ML estimates (not first-principles results).

With ML-r²SCAN+rVV10, we obtain for a neutral S vacancy in Zn₃GeAs₂S₂ (space group P4̄m2, no. 115) (sulfur-rich environment) a ΔEf of 3.38 eV.